Machine-learning estimates, not calculations

Re(0001) on top of N-terminated ε-Fe2N-type Ta₂N(112̄1) was studied in estimated r2SCAN+rVV10 (remark: this method has passed no lab check, and failed one on pairs that react), where its work of separation equals 3.58 J/m².
Fd-3m Ge(100) on F-43m ZrCoBi(100) was studied in estimated r2SCAN+rVV10, where its work of separation equals 2.08 J/m².
hexagonal Zr₅Al₃C(101̄0) on tetragonal MgAs₄(100) was studied in estimated r2SCAN+rVV10 (remark: this method failed a lab check: work of separation), where its work of separation equals 1.99 J/m².
Au(001) on top of orthorhombic perovskite-type CaTiO₃(001) was studied in estimated r2SCAN+rVV10 (remark: this method failed a lab check: a work of adhesion's change between two substrates), where its work of separation equals 0.77 J/m².
Within estimated r2SCAN+rVV10, Pnma Ca3AsN(100) on P21/m ZrSe3(001) is found to have a work of separation of 0.97 J/m².
monoclinic CuAl(001) on hexagonal Ru(0001) was studied in estimated r2SCAN+rVV10, where its work of separation equals 3.94 J/m².
marcasite-type CuSe₂(101) on rhombohedral LaCuO₂(112̄0) was studied in estimated r2SCAN+rVV10 (remark: this method failed a lab check: work of separation), where its work of separation equals 0.63 J/m².
Bi(0001) on top of wolframite-type InTaO₄(1̄11) was studied in estimated r2SCAN+rVV10 (remark: this method failed a lab check: a work of adhesion's change between two substrates), where its work of separation equals 0.43 J/m².